monoclinic Y₂Ca₂AgAsS₄ (#12); ML-r²SCAN+rVV10; modulus of rigidity (G): 38 GPa
cubic Ga₃TlP₄ (#215), neutral gallium vacancy, Ga-rich; ML-DFT (r2SCAN); E_form: 4.1 eV
ScGa2 on Si(111); ML-DFT (r2SCAN); areal energy density of the interface: 0.6 J/m²
orthorhombic MgGe₂B₁₂ (#62), (201) facet; ML-DFT (r2SCAN); surface energy γ: 2.3 J/m²
orthorhombic V₂W₃Nb (#74); ML-DFT (r2SCAN); incompressibility: 255 GPa
tetragonal AuCuLaSi₂ (#119), (112) facet; ML-DFT (r2SCAN); electron work function: 4.1 eV
tetragonal CaLa₂F₃ (#123); ML-DFT (r2SCAN); free-carrier plasma frequency: 3.4 eV
Pm-3m TiIr3(110) on P63mc InN(11-20); ML-r²SCAN+rVV10 with HSE06 band edges (remark: this method failed a lab check); electron barrier height: -0.7 eV
monoclinic Bi₂Sb₃As₃O₁₂ (#7); ML-DFT (r2SCAN); ε(0): 13
non-crystalline silicon scandium oxynitride (Si₀.₈₉Sc₀.₁₁O₁.₆₁₅N₀.₂₂); ML-DFT (r2SCAN) (remark: a learned potential made the glass); predicted energy gap including band tails: 3.7 eV
Mg2Hg (R-3m), (11-23) surface; ML-RPBE; RPBE E_ad(OH): -1.4 eV
monoclinic C₁₁H₁₉NO (#4), at a temperature of 300 K; ML-DFT (r2SCAN); phonon thermal conductivity of the isotopically pure crystal: 1.5 W m-1 K-1
K2GaSb2 (Pnma); ML-r²SCAN+rVV10; conduction-band effective mass: 0.8 m_e
Sc3Ti3N5 (P21/m), (100) surface; ML-DFT (r2SCAN); electron work function: 2.9 eV
Y2MgSe4 (Fd-3m), (111) surface, from the bulk band edges; ML-r²SCAN+rVV10; IP: 5.2 eV
tetragonal Cu₂CeCaO₂Se₂ (#99); ML-DFT (r2SCAN); conduction-band effective mass: 24 m_e
monoclinic TiSnO₄ (#4), tin vacancy; ML-r²SCAN with HSE06 band edges (remark: further charges may be stable); (+/0) thermodynamic transition level above the valence band edge: 1.3 eV
non-crystalline Ti₀.₇₉Si₀.₁₁Hf₀.₁Ox; ML-r²SCAN+rVV10 (remark: a learned potential made the glass); Young modulus: 118 GPa
tetragonal AlInMgTe₄ (#91), (001) facet; ML-r²SCAN+rVV10; surface energy γ: 0.4 J/m²
tetragonal CoZr₂Sc (#99); ML-DFT (r2SCAN); free-carrier plasma frequency: 3.5 eV
orthorhombic Zn₄SiSe₂ (#65); ML-DFT (r2SCAN); formation energy: -0.2 eV per atom
GaP–InₓGa₁₋ₓN (x = 0.125) heterointerface, (0001) orientation, at the in-plane lattice constant of GaN; ML-HSE06+SOC (remark: this method failed a lab check); CBO (second layer relative to the first layer): -0.3 eV
triclinic Fe₄H₁₀N₄Ag₂O₇ (#2); ML-r²SCAN+rVV10; hole effective mass m_p*: 9 m_e
monoclinic Zn₂MgO₃ (#9), hydrogen interstitial, in the growth regime where the defect forms most readily; ML-r²SCAN+rVV10 with HSE06 band edges (remark: further charges may be stable); formation energy with the Fermi level at midgap: 0.7 eV
non-crystalline Ge₀.₈Al₀.₁₁Ti₀.₀₆Bi₀.₀₃O₁.₉₃; ML-r²SCAN with HSE06's shift (remark: a learned potential made the glass; this method failed a lab check); predicted Tauc gap: 4.8 eV
V₂AlC(0001) (P6₃/mmc)/GeTe(112̄0) (R3m) stack; ML-r²SCAN+rVV10 with HSE06 band edges (remark: this method failed a lab check); electron barrier height: 0.4 eV
monoclinic Ga₃AsS₃ (#8), (010) facet; ML-r²SCAN+rVV10; surface energy γ: 0.7 J/m²
trigonal Nb₂C (#164), niobium vacancy (V(Nb)) diffusion, path: the easiest; ML-r²SCAN on a learned potential's paths; migration energy barrier: 2.5 eV
orthorhombic Al₄Au₄Mg₃ (#71); ML-DFT (r2SCAN); incompressibility: 95 GPa
monoclinic MoBaO₄ (#14), oxygen vacancy; ML-hybrid DFT (HSE06) (remark: further charges may be stable); (+/0) thermodynamic transition level above the valence band edge: 4.1 eV
trigonal PdSrBa (#156); ML-DFT (r2SCAN) (remark: without LO-TO splitting); top zone-centre optical mode: 124 cm⁻¹
Fe₃Re gate electrode on a-HfO₂; ML-DFT (r2SCAN) (remark: a learned potential made the glass); unrelaxed work of adhesion: 2.4 J/m²